Compound & Space group & Case & Functional & Remark & Result \\
\hline
Mn7Ge4 & Cm & (010) surface & ML-r2SCAN meta-GGA & - & surface energy 1.19 J/m² \\
monoclinic NiSrCa2Te4 (nickel strontium calcium telluride) & P2/m & - & ML-r²SCAN+rVV10 & without LO-TO splitting & highest zone-center phonon 211 cm⁻¹ \\
monoclinic Sr2ZrTaO6 (strontium zirconium tantalum oxide) & P2_1/c & (102) slab & ML-r2SCAN meta-GGA & - & work function 2.67 eV \\
Ti3TaNi2 & Cmcm & neutral Ni vacancy, Ni-rich & ML-r2SCAN meta-GGA & - & formation energy 2.15 eV \\
monoclinic Ba2BiTaO6 (barium bismuth tantalum oxide) & P2_1/c & - & ML-r2SCAN meta-GGA & - & bulk modulus 130 GPa \\
tetragonal Co2TaGe (cobalt tantalum germanide) & I4/mmm & - & ML-r2SCAN meta-GGA & - & formation energy -0.12 eV per atom \\
NH4VBr3 & P63 & N on Br's site & ML-r²SCAN with HSE06 band edges & further charges may be stable & transition level above valence band (+1/0) 1.07 eV \\
amorphous Sr41Si35La12Y12 oxide & - & - & an ML model of a learned potential & - & density 4.21 g/cm³ \\
tetragonal LiBSO3 & P4_2 & Li hopping between interstitial positions, ion charge: 1, path: the easiest & ML-r²SCAN on a learned potential's paths & - & migration barrier 0.31 eV \\
tetragonal CuGa2VN4 (copper gallium vanadium nitride) & I-42m & - & ML-r2SCAN meta-GGA & - & static dielectric constant 16.2 \\
monoclinic Na4NiI6F & Cm & - & ML-r²SCAN+U & - & hole mass 1.65 m_e \\
P-3m1 NiTe2(0001) on Pnma Ca2Sn(100) & - & - & ML-r²SCAN+rVV10 with HSE06 band edges & this method failed a lab check & electron barrier 0.51 eV \\